Approximate values from a learned model for real and hypothetical materials (not simulated directly).

compound & space group & method & estimated Eg^dir (with SOC) [eV] \\
\hline
InI2Cl & P1 & ML-HSE06 hybrid DFT & 2.7 \\